Surrogate-model predictions

{"formula": "LiAlGe(110) [F-43m] with a LaS(100) [Fm-3m] overlayer", "xc": "estimated r2SCAN+rVV10", "remark": "this method failed a lab check: work of separation", "work of separation [J/m^2]": 1.16}
{"formula": "Os(0001) coating on GeO2(100) (rutile structure)", "xc": "estimated r2SCAN+rVV10", "remark": "this method failed a lab check: a work of adhesion's change between two substrates", "work of separation [J/m^2]": 1.34}
{"formula": "Ti2AlC(0001) [P6_3/mmc] with a ZrPtGe(001) [Pnma] overlayer", "xc": "estimated r2SCAN+rVV10", "work of separation [J/m^2]": 4.34}
{"formula": "Ca(001) on InTaO4(010) (wolframite structure)", "xc": "estimated r2SCAN+rVV10", "remark": "this method failed a lab check: a work of adhesion's change between two substrates", "work of separation [J/m^2]": 2.67}
{"formula": "LaPt2(111) [Fd-3m] with a FeSn(0001) [P6/mmm] overlayer", "xc": "estimated r2SCAN+rVV10", "work of separation [J/m^2]": 3.06}
{"formula": "I-42d CdGeAs2(100) on F-43m ZnTe(110)", "xc": "estimated r2SCAN+rVV10", "work of separation [J/m^2]": 0.38}
{"formula": "Mg(0001) [P6_3/mmc] with a VIr3(110) [Pm-3m] overlayer", "xc": "estimated r2SCAN+rVV10", "work of separation [J/m^2]": 3.7}
{"formula": "CuPN2(101) [I-42d] with an IrO2(110) [P4_2/mnm] overlayer", "xc": "estimated r2SCAN+rVV10", "remark": "this method failed a lab check: work of separation", "work of separation [J/m^2]": 1.43}
{"formula": "Fm-3m HfN(100) on I-42d MgGeAs2(110)", "xc": "estimated r2SCAN+rVV10", "remark": "this method failed a lab check: work of separation", "work of separation [J/m^2]": 1.6}
{"formula": "CaCd2As2(10-11) [P-3m1] with a Ti5Se4(110) [I4/m] overlayer", "xc": "estimated r2SCAN+rVV10", "remark": "this method failed a lab check: work of separation", "work of separation [J/m^2]": 0.65}
{"formula": "Pm-3m VRh3(100) on P4/mmm SrNb4O6(001)", "xc": "estimated r2SCAN+rVV10", "work of separation [J/m^2]": 2.01}
{"formula": "Ca(001) coating on MoB2(01−12) (rhombohedral MoB2 structure)", "xc": "estimated r2SCAN+rVV10", "remark": "this method has passed no lab check, and failed one on pairs that react", "work of separation [J/m^2]": 2.44}
{"formula": "TiAl(101) on Nb2O5(100) (B-type pentoxide structure)", "xc": "estimated r2SCAN+rVV10", "remark": "this method failed a lab check: a work of adhesion's change between two substrates", "work of separation [J/m^2]": 2.07}
{"formula": "LaTe(100) [Fm-3m] with a Pd(110) [Fm-3m] overlayer", "xc": "estimated r2SCAN+rVV10", "work of separation [J/m^2]": 2.96}
{"formula": "LaSb(100) [Fm-3m] with a PrCd(111) [Pm-3m] overlayer", "xc": "estimated r2SCAN+rVV10", "work of separation [J/m^2]": 1.28}
{"formula": "Zr5Ge3(10-10) [P6_3/mcm] with a NbO(100) [Pm-3m] overlayer", "xc": "estimated r2SCAN+rVV10", "work of separation [J/m^2]": 3.44}
{"formula": "HoHg(110) [Pm-3m] with a HfRu(100) [Pm-3m] overlayer", "xc": "estimated r2SCAN+rVV10", "work of separation [J/m^2]": 3.42}
{"formula": "SiO2(01-11) [P3_221] with a NdTe(100) [Fm-3m] overlayer", "xc": "estimated r2SCAN+rVV10", "remark": "this method failed a lab check: work of separation", "work of separation [J/m^2]": 1.47}
{"formula": "ScAlO3(100) [Pnma] with a V3Ge(100) [Pm-3n] overlayer", "xc": "estimated r2SCAN+rVV10", "remark": "this method failed a lab check: work of separation", "work of separation [J/m^2]": 2.2}
{"formula": "NbPd3(001) [I4/mmm] with a W2B(101) [I4/mcm] overlayer", "xc": "estimated r2SCAN+rVV10", "work of separation [J/m^2]": 5.3}
{"formula": "Fm-3m PrH2(111) on Cmcm AgCuS(001)", "xc": "estimated r2SCAN+rVV10", "remark": "this method failed a lab check: work of separation", "work of separation [J/m^2]": 1.85}
{"formula": "BaZnOS(110) [Cmcm] with a LaZn(110) [Pm-3m] overlayer", "xc": "estimated r2SCAN+rVV10", "remark": "this method failed a lab check: work of separation", "work of separation [J/m^2]": 2.36}
{"formula": "Cs2ZrCl6(100) [Fm-3m] with an IrGe(001) [Pnma] overlayer", "xc": "estimated r2SCAN+rVV10", "remark": "this method failed a lab check: work of separation", "work of separation [J/m^2]": 0.27}
{"formula": "Zr3O(10-11) [R-3c] with a ScRh3(100) [Pm-3m] overlayer", "xc": "estimated r2SCAN+rVV10", "work of separation [J/m^2]": 4.88}
{"formula": "CuAlO2(01-12) [R-3m] with a SrSn(010) [Cmcm] overlayer", "xc": "estimated r2SCAN+rVV10", "remark": "this method failed a lab check: work of separation", "work of separation [J/m^2]": 0.82}
{"formula": "Pnma YScO3(001) on Fm-3m Ba2MgWO6(110)", "xc": "estimated r2SCAN+rVV10", "work of separation [J/m^2]": 1.72}
{"formula": "ScPt3(100) [Pm-3m] with a Pd(111) [Fm-3m] overlayer", "xc": "estimated r2SCAN+rVV10", "work of separation [J/m^2]": 4.21}
{"formula": "Pm-3m PrHg(111) on P63/mmc Ru(0001)", "xc": "estimated r2SCAN+rVV10", "work of separation [J/m^2]": 3.13}
{"formula": "Li2AgSb(100) [F-43m] with a Co2MnSn(100) [Fm-3m] overlayer", "xc": "estimated r2SCAN+rVV10", "remark": "this method failed a lab check: work of separation", "work of separation [J/m^2]": 2.27}
{"formula": "Pt2Ge3(201) [Pnma] with a Pd2Ge(10-10) [P-62m] overlayer", "xc": "estimated r2SCAN+rVV10", "work of separation [J/m^2]": 2.52}
{"formula": "HfO2(100) [Pca2_1] with a Ta2Se3(10-1) [P2_1/m] overlayer", "xc": "estimated r2SCAN+rVV10", "remark": "this method failed a lab check: work of separation", "work of separation [J/m^2]": 0.37}
{"formula": "Hf2S(0001) [P6_3/mmc] with an YCu5(10-10) [P6/mmm] overlayer", "xc": "estimated r2SCAN+rVV10", "work of separation [J/m^2]": 3.62}